Formula  Symmetry  Case  Method  Remark  Result
In0.125Al0.8125Ga0.0625As/In0.625Al0.375As heterojunction, pseudomorphic on MgS0.75Te0.25(001)  -  -  ML-HSE06 + SOC  this method failed a lab check  valence band step from In0.625Al0.375As to In0.125Al0.8125Ga0.0625As -0.26 eV
Hf2GeSi  P2_1/m  vacancy-mediated germanium self-diffusion, path: the easiest  ML-r2SCAN on a learned potential's paths  -  diffusion energy barrier 0.91 eV
CdGeTeO6  P312  -  ML-r2SCAN meta-GGA  without LO-TO splitting  highest optical phonon frequency at Γ 723 cm^-1
LiTa3O8 (010) (C2/c)/LaAlO3 (01-12) (R-3c) heterojunction  -  -  ML-r2SCAN+rVV10 with HSE06 band edges  -  valence band step from LaAlO3 to LiTa3O8 -1.63 eV
MgWO4 (magnesium tungsten oxide)  I4_1/a  (0 0 1) slab  ML-r2SCAN+rVV10  -  IP 8.21 eV
EuCl2F  C2/c  -  ML-r2SCAN meta-GGA  -  hole effective mass mp* 4.0 mₑ
In2SeS  P3m1  (10-10) surface  an ML model of the study of adsorption in HSE06 (starting from r2SCAN's structures)  -  DFT-HSE06 adsorption energy of atomic hydrogen 0.36 eV
AgGe2InSe4  Pc  -  ML-r2SCAN+rVV10  -  incompressibility 36.4 GPa